These notes report only estimates from a machine-learned model of what the named methods would give, not calculations or measurements. Some random noise has been added.

Checked the surrogate HSE06 interstitial trapping energy for one Cu atom in an interstitial position attached to a cluster of four Ga substituted next to a vacancy in Ge (remark: all defects neutral) and got 2.7 eV.
The energy of segregation (dopant at the optimal interface site minus dopant in the semiconductor) for Al on the Si sublattice at the interface that Si(110) forms with HfGe2 (remark: an idealized interface), according to surrogate r2SCAN, is -1.31 eV.
For reference, the surrogate r2SCAN+rVV10 work of separation after relaxation for the Ru(0001)-on-B-ended aluminium diboride-type ZrB2(0001) interface carrying B at an areal density of 10.3 nm^-2 (remark: this method has passed no lab check, and failed one on pairs that react) is 4.49 J/m².
The surrogate HSE06 value of the pair binding energy (energy of the isolated neutral defects minus that of the neutral pair) for a complex of Ta at a site normally held by Ge and the Nb interstitial at nearest-neighbour separation in SiGe (F-43m) is 1.8 eV.
